Rough figures, taken from calculations and perturbed at random.

The short answer is that the approximate HSE06 energy of the highest-lying transition state in which the impurity atom moves for migration of the F_O–V_O pair in TiO₂ (P4₂/mnm, no. 136, rutile, charge state +3) (remark: The guest and the vacancy have formal charges of one sign, so they may repel, and be kept together only by the definition) is about 0.8 eV.
In the case of O migration by the vacancy mechanism in BN (F-43m, zinc-blende, on N's site, paired with a vacancy of N, charge +2) (remark: The guest and the vacancy have formal charges of one sign, so they may repel, and be kept together only by the definition), the energy of the highest-lying transition state in which the impurity atom moves from approximate r²SCAN is 5.9 eV.
Note on migration of the Ni_Ca–V_Ca pair in CaF₂ (Fm3̄m, no. 225, fluorite-type, charge state -2, unpaired electrons: 2): energy of the highest-lying transition state in which the impurity atom moves with approximate r²SCAN is 1.5 eV.
In this work, the energy of the highest-lying transition state in which the impurity atom moves for migration of the Mn_Au–V_Au pair in Au (Fm3̄m, no. 225, fcc) at the approximate r²SCAN level is 0.68 eV.
Our approximate HSE06 estimate of the energy of the highest-lying transition state in which the impurity atom moves for migration of the O_Si–V_Si pair in SiC (P6₃mc, no. 186, 4H, charge state 0, unpaired electrons: 2) (remark: In r2SCAN the search met a form with two or more host atoms on other elements' sites, 5.6 eV under the path's top; The r2SCAN search in 96 sites also met a path whose top is at only about 6.6 eV; If the spin changes on the way, to 0 unpaired electrons, the barrier in r2SCAN could be as low as 5.44 eV; If the spin changes on the way, to 0 unpaired electrons, the barrier in HSE06 could be as low as 5.82 eV, or lower if opposite spins part; In r2SCAN, in the smaller cell, this record's own spin lies at only 6.23 eV at the highest saddle of the path with 0 unpaired electrons) is about 7.1 eV.
With exchange and correlation described by approximate r²SCAN, the energy of the highest-lying transition state in which the impurity atom moves for migration of the F_N–V_N pair in Si₂N₂O (Cmc2₁, no. 36, orthorhombic, charge state +3) (remark: r2SCAN's barrier changed by -0.31 eV from the smaller supercell to the larger, so it may not be converged in the cell's size; The guest and the vacancy have formal charges of one sign, so they may repel, and be kept together only by the definition; At the highest saddle the closed shell isn't the lowest electronic state) is about 3.6 eV.
According to approximate HSE06, the energy of the highest-lying transition state in which the impurity atom moves for migration of the Cl_O–V_O pair in HfSiO₄ (I4₁/amd, no. 141, zircon-type, charge state +3) equals 3.73 eV.
Checked the approximate r²SCAN energy of the highest-lying transition state in which the impurity atom moves for migration of the Cu_Zn–V_Zn pair in ZnSe (F4̄3m, no. 216, zinc-blende, charge state -3) (remark: The guest and the vacancy have formal charges of one sign, so they may repel, and be kept together only by the definition) and got about 1.40 eV.
As for migration of the Ni_Ti–V_Ti pair in Ti (P6₃/mmc, no. 194, hcp), the energy of the highest-lying transition state in which the impurity atom moves with approximate r²SCAN comes out at 0.82 eV.
Checked the approximate r²SCAN energy of the highest-lying transition state in which the impurity atom moves for Sn migration by the vacancy mechanism in Ir (Fm-3m, fcc, on Ir's site, paired with a vacancy of Ir) and got about 0.8 eV.
Note on migration of the Fe_Al–V_Al pair in AlN (P6₃mc, no. 186, wurtzite, charge state -3, unpaired electrons: 5): energy of the highest-lying transition state in which the impurity atom moves with approximate HSE06 is about 1.19 eV.
